Surrogate-model predictions

Sm(0001) deposited on LaRh(111) by ML-predicted r2SCAN+rVV10 => separation work 2.01 J/m²
TaSi2(10-11) deposited on MgF2(100) by ML-predicted r2SCAN+rVV10 (remark: this method failed a lab check: work of separation) => separation work 0.46 J/m²
Cu3Al(100) deposited on RbLaS2(0001) by ML-predicted r2SCAN+rVV10 (remark: this method failed a lab check: work of separation) => separation work 0.32 J/m²
YbSi2(11-20) deposited on NiAl(110) by ML-predicted r2SCAN+rVV10 => separation work 2.17 J/m²
film of Mg(0001) on YPO4(100) (zircon structure) by ML-predicted r2SCAN+rVV10 (remark: this method failed a lab check: a work of adhesion's change between two substrates) => ideal work of separation (W_sep) 0.7 J/m²
film of Nb(110) on InTaO4(010) (wolframite structure) by ML-predicted r2SCAN+rVV10 (remark: this method failed a lab check: a work of adhesion's change between two substrates) => ideal work of separation (W_sep) 2.71 J/m²
film of Ca(111) on HfO2(111) (baddeleyite structure) by ML-predicted r2SCAN+rVV10 (remark: this method failed a lab check: a work of adhesion's change between two substrates) => ideal work of separation (W_sep) 1.28 J/m²
HfC(100) deposited on YbPd(111) by ML-predicted r2SCAN+rVV10 => separation work 2.38 J/m²
Ta3B2(110) deposited on Pd(110) by ML-predicted r2SCAN+rVV10 => separation work 5.17 J/m²
Os(0001) deposited on LuRh2(100) by ML-predicted r2SCAN+rVV10 => separation work 4.28 J/m²
ZrIr3(100) deposited on Si(100) by ML-predicted r2SCAN+rVV10 (remark: this method failed a lab check: work of separation) => separation work 5.86 J/m²
film of In(101) on B-ended ScB2(11−21) (aluminium diboride structure) by ML-predicted r2SCAN+rVV10 (remark: this method has passed no lab check, and failed one on pairs that react) => ideal work of separation (W_sep) 1.89 J/m²